# Estimates from a network trained on simulations for known or invented materials (not first-principles results)

compound  space group  case  functional  remark  result
MgZn7O8  P3m1  interstitial H  ML-r²SCAN with HSE06 band edges  further charges may be stable  (0/+) thermodynamic transition level above the valence band edge 2.8 eV
B0.529C0.224N0.247:H glass (15 at.% H, ρ = 2.019 g/cm³)  -  -  ML-DFT (r2SCAN)  a learned potential made the glass  static relative permittivity 7.3